Estimates for ideal, clean interfaces

hexagonal Zr5Ge3(0001)/rhombohedral Al2O3(0001) interface / estimated r2SCAN+rVV10 (remark: this method failed a lab check: work of separation) / work of separation: 2.6 J/m²
P4/nmm CaHI(001) on Cmcm AgCuS(010) / estimated r2SCAN+rVV10 / work of separation: 0.29 J/m²